Task: estimate the ML-HSE06 result for Ba16AcBi7Sc7TaO48 [P-1].
Answer: predicted band gap 3.18 eV

Task: estimate the ML-r²SCAN result for the Sm–In2AsP (001) interface.
Answer: interface energy E_int -3.60 J/m^2